Neural-network predictions for materials that may not exist (not calculations):

RaMg2Bi2 (P-3m1); ML-r²SCAN and r²SCAN+rVV10; refractive index: 3.27
Rb2HfTe3 (P21/m); ML-r2SCAN meta-GGA; estimated least direct gap: 0.86 eV
Li2LaYO4 (P2_1/c, No. 14); ML-r²SCAN+rVV10; cohesive energy: 6.04 eV/atom
Sr2SnAsP (P21/m); ML-r²SCAN+rVV10; vibrational free energy (298 K): -42 meV/atom
H2Se4O9 (P1, No. 1), (001)-oriented surface, from the bulk band edges; ML-r2SCAN meta-GGA; electron affinity: 3.15 eV
Mg3MoN4 (Pmn2_1, No. 31), H interstitial (H_i), in the growth limit that most favours this defect; ML-r²SCAN with HSE06 band edges (remark: further charges may be stable); formation energy with Fermi level at valence band top (charge 0): 2.44 eV
La2CuPtGa6 (P4mm, No. 99); ML-r2SCAN meta-GGA; absorption of a small sphere in water (700 to 1350 nm): 4.77 μm²/μm³
SrFe4Cu (Pmma, No. 51); ML-r2SCAN meta-GGA; resistivity times mean free path along best axis: 13.9 ×10⁻¹⁶ Ω m²